| Formula | Symmetry | Case | Theory | Remark | Result |
|---|---|---|---|---|---|
| barium zinc gallium fluoride BaZnGaF<sub>7</sub> | P2<sub>1</sub>/c, no. 14 | O atom occupying a F lattice site | ML-HSE06 | further charges may be stable | (0/+) donor level above the valence band 1.0 eV |
| ordered K<sub>0.5</sub>Na<sub>0.5</sub>InSb<sub>4</sub> | Pmn2<sub>1</sub>, no. 31 | (0 1 0) slab | ML-r²SCAN+rVV10 | - | surface formation energy 0.4 J/m² |
| I4/m CsAgO(110) on C2/c VS4(11-1) | - | - | ML-r²SCAN+rVV10 | this method failed a lab check | separation work 0.2 J/m² |
| ruthenium gallium antimonide Ru<sub>12</sub>Ga<sub>3</sub>Sb | Pmmm, no. 47 | (0 0 1) slab | an ML model of the study of adsorption in HSE06 (starting from r²SCAN+rVV10's structures) | - | E<sub>ad</sub> of S using HSE06 -2.0 eV |
| Sr<sub>7</sub>Sb<sub>2</sub>Rh<sub>4</sub> | Cmce, no. 64 | - | ML-r2SCAN | - | orientation-averaged linear expansion coefficient α(300 K) 14 ppm/K |
| sodium lanthanum erbium chloride Na<sub>24</sub>LaEr<sub>7</sub>Cl<sub>48</sub> | P-1, no. 2 | - | ML-HSE06 | 4f levels left out | predicted band gap 6.3 eV |
| ordered Mg<sub>3</sub>Sn<sub>0.75</sub>Ge<sub>0.25</sub>O<sub>5</sub> | P6<sub>3</sub>/m, no. 176 | - | ML-r2SCAN | - | isotope-pure κ<sub>ph</sub> at room temperature, averaged over directions (BTE, r2SCAN) 7 W/m-K |
| samarium scandium silicide SmScSi | P-1, no. 2 | - | ML-r2SCAN | - | room-temperature resistivity 138 μΩ·cm |
| thallium strontium sulfide Tl<sub>2</sub>SrS<sub>2</sub> | P-3m1, no. 164 | (0001) slab | ML-r²SCAN+rVV10 | - | ionization energy 4.4 eV |
| ordered Cd<sub>0.5</sub>Zn<sub>0.5</sub>Te<sub>0.75</sub>S<sub>0.25</sub> | C2, no. 5 | - | ML-r²SCAN+rVV10 | without LO-TO splitting | highest phonon wavenumber at q = 0 (without LO–TO splitting) 284 cm⁻¹ |
| K3TeO3F3 | R3 | - | ML-r2SCAN | - | static dielectric constant κ 6.1 |
| Th4Ge6C3 | P3 | - | ML-PBEsol | - | bulk modulus B 98 GPa |
| Ca<sub>3</sub>Ir<sub>4</sub>Zn<sub>4</sub> intermetallic | I-43m, no. 217 | - | ML-PBEsol | - | bulk modulus B 109 GPa |
| Cd3SnP2Se2 | P-4m2 | neutral Se vacancy, Se-rich | ML-r2SCAN | - | defect formation energy 2.3 eV |
| amorphous Si<sub>0.34</sub>Se<sub>0.59</sub>S<sub>0.07</sub> | - | - | ML-r2SCAN | a learned potential made the glass | ε(0) 5.7 |
| yavapaiite-type BaSn(PO<sub>4</sub>)<sub>2</sub> | - | Co atom occupying a Sn lattice site | ML-r²SCAN with HSE06 band edges | further charges may be stable | (-/0) acceptor level above the valence band 2.1 eV |